Surrogate-model predictions

Formula & Theory & Remark & W$_{sep}$ [J/m²] \\
\hline
orthorhombic YGe$_3$ (001) on top of tetragonal Rb$_2$HgO$_2$ (001) & ML-r²SCAN+rVV10 & this method failed a lab check: work of separation & 0.32 \\
cubic Co$_2$MnSi (111) on top of tetragonal Sm$_2$O$_2$Te (101) & ML-r²SCAN+rVV10 & this method failed a lab check: work of separation & 2.05 \\
cubic Mo (100) on top of rhombohedral Sr$_2$NI (11$\bar{2}$0) & ML-r²SCAN+rVV10 & this method failed a lab check: work of separation & 1.51 \\
cubic NbO (110) on top of rhombohedral KHoS$_2$ (10$\bar{1}$4) & ML-r²SCAN+rVV10 & this method failed a lab check: work of separation & 1.33 \\
rhombohedral NiTiO$_3$ (0001) on top of trigonal ZrSe$_2$ (0001) & ML-r²SCAN+rVV10 & - & 0.66 \\
cubic TmTl (111) on top of tetragonal TbVO$_4$ (110) & ML-r²SCAN+rVV10 & this method failed a lab check: work of separation & 2.01 \\
monoclinic Sr$_2$Ru$_3$O$_{10}$ (10$\bar{1}$) on top of orthorhombic Cr$_3$C$_2$ (100) & ML-r²SCAN+rVV10 & - & 5.24 \\
P-62m SrAs(10-10) on I4/mmm BaO2(110) & ML-r²SCAN+rVV10 & - & 0.68 \\
orthorhombic Cu$_3$Al (001) on top of orthorhombic CsO (011) & ML-r²SCAN+rVV10 & this method failed a lab check: work of separation & 0.48 \\
Ti(0001) on TaN(001) (rock salt structure) & ML-r²SCAN+rVV10 & this method has passed no lab check, and failed one on pairs that react & 3.69 \\
orthorhombic GeAsSe (001) on top of tetragonal ZnP$_2$ (001) & ML-r²SCAN+rVV10 & - & 0.36 \\
cubic LuN (100) on top of SiO$_2$ (001) [I$\bar{4}$2d] & ML-r²SCAN+rVV10 & - & 2.93 \\
Ga(010) on Mo5Si3(101) (W5Si3 structure) & ML-r²SCAN+rVV10 & this method has passed no lab check, and failed one on pairs that react & 2.98 \\
cubic NbRh$_3$ (111) on top of cubic VIr$_3$ (111) & ML-r²SCAN+rVV10 & - & 6.08 \\
CuZn(110) on RuB2(110) (ruthenium diboride structure) & ML-r²SCAN+rVV10 & this method has passed no lab check, and failed one on pairs that react & 3 \\
Fm-3m Tl2PtCl6(110) on P42/mnm ZnF2(110) & ML-r²SCAN+rVV10 & - & 0.25 \\
Pm-3m YB6(110) on I4/mcm CuAl2(110) & ML-r²SCAN+rVV10 & - & 1.98 \\
orthorhombic NiSb$_2$ (010) on top of cubic HfN (100) & ML-r²SCAN+rVV10 & - & 1.59 \\
cubic Ag (110) on top of cubic HfIr$_3$ (100) & ML-r²SCAN+rVV10 & - & 3.39 \\
cubic TbAs (100) on top of monoclinic Li$_3$TaO$_4$ (001) & ML-r²SCAN+rVV10 & this method failed a lab check: work of separation & 1.24 \\
cubic Ni (100) on top of rhombohedral KSmS$_2$ (10$\bar{1}$4) & ML-r²SCAN+rVV10 & this method failed a lab check: work of separation & 1.59 \\
hexagonal Ta$_2$GaC (0001) on top of cubic ZrW$_2$ (100) & ML-r²SCAN+rVV10 & - & 4.98 \\
orthorhombic AlO$_2$H (100) on top of cubic SrZrO$_3$ (100) & ML-r²SCAN+rVV10 & - & 0.93 \\
orthorhombic ScSi (111) on top of tetragonal Hf$_3$Te$_2$ (001) & ML-r²SCAN+rVV10 & - & 0.6 \\